This document contains no calculations or measurements, only machine-learned estimates of what each named method would give. Some random noise has been added.

ML-predicted DFT-HSE06 puts the association energy (energy released on pairing) for neutral defects for the Ag(C)–Ge(C) pair in cubic diamond (C) at -0.7 eV.
The ML-predicted DFT-r2SCAN functional places the interfacial work of separation for Nb(110) deposited over B at a coverage of 0.20 ML on MgF2(101) (remark: not checked against measurements) at 0.55 J/m2.
If ML-predicted DFT-HSE06 is used for the complex formed by hafnium at a substitutional site and hafnium at a substitutional site in Si-I, the resulting binding energy (positive if they attract) (between neutral defects) is 1.4 eV.
Q: What is the ML-predicted DFT-HSE06 binding energy Eb (> 0 is attractive) for neutral defects for the Ta–Bi complex (Ta_i–Bi_S) in molybdenite (molybdenum(IV) sulfide) (P63/mmc)? A: about 0.9 eV.
For S on Si's site next to Ti on Si's site in diamond cubic Si (Fd-3m), the binding energy (positive if they attract) (between neutral defects) expected from ML-predicted DFT-HSE06 is 1.62 eV.
For the segregation energy (minimum dopant energy over interface sites minus its energy within the semiconductor) of interstitial Li at the Hf2Pd/Si(100) interface (remark: an idealized interface), ML-predicted DFT-r2SCAN yields -0.7 eV.
The entry for a pair made of an Al interstitial and a Ge vacancy in zinc-blende SiGe (ordered alloy) records the ML-predicted DFT-HSE06 binding energy (positive if they attract) (between neutral defects) as about 4.8 eV.
Method: ML-predicted DFT-r2SCAN; property: segregation energy (energy change on moving the dopant from inside the semiconductor to its most stable interface site); structure: a single Pd interstitial at the SiGe(110) face beneath a layer of TiNi (relaxed from COD 9010010) (remark: an idealized interface); value: about -2.3 eV.
In the ML-predicted DFT-r2SCAN description of MoSi-terminated Mo3Si(001) coated with In(101), with 5.1 atoms of Cl per square nanometre at the boundary (remark: not checked against measurements), the work of separation (relaxed separated slabs minus the joined interface, per unit area, with the impurity on its preferred side) is about 0.8 J/m2.
Result for a Zn–B defect pair (Zn(Si)–B(Si)) in diamond cubic Si (#227), ML-predicted DFT-HSE06 level, complex binding energy (> 0 is attractive) for neutral defects: 0.75 eV.
We report the ML-predicted DFT-HSE06 binding energy (positive if they attract) (between neutral defects) for the N_i–Mn_Ge pair in zinc-blende Si0.5Ge0.5 (F-43m, ordered alloy) as 2.2 eV.
For a system consisting of Sn(100) on OsB2(210) with O impurities at 2.5e14 cm⁻² trapped beneath the film (remark: this method has passed no lab check, and failed one on pairs that react), the ML-predicted r²SCAN+rVV10 work of adhesion (energy per area to part the interface into relaxed surfaces, leaving the impurity where the energy is lower) is 1.74 J/m2.
Estimated solute segregation energy (energy with the dopant at its preferred interface site less that with it in the semiconductor) for C on a host lattice site at the junction of Bi (arsenic type) and Si(111) (remark: an idealized interface) (ML-predicted DFT-r2SCAN): 0.14 eV.
ML-predicted r²SCAN+rVV10 predicts the work of separation (relaxed separated slabs minus the joined interface, per unit area, with the impurity on its preferred side) for O-terminated PdCoO2(0001) coated with Rh(001), with 6.1e14 B atoms per square centimetre at the boundary (remark: this method has passed no lab check, and failed one on pairs that react) to be about 3.1 J/m2.
ML-predicted DFT-HSE06 predicts the binding energy of the complex for neutral defects (isolated defects minus complex) for F at an interstitial site paired with vanadium at an interstitial site in rutile SnO2 to be 3.54 eV.
